{"formula": "orthorhombic Al9O3N7", "sg": "Pnn2, orthorhombic", "xc": "ML-r²SCAN", "electronic permittivity": 3.7}